These calculated values have been blurred a little, so none is exact

Compound, Case, Theory, Result
diamond, Si on C's site next to a vacancy of C, approximate HSE06, binding energy of the neutral pair 5.62 eV
Si-I, In replacing a Si atom paired with S substituting for Si, approximate HSE06, pair binding energy for a Fermi level at the conduction band's bottom 0.95 eV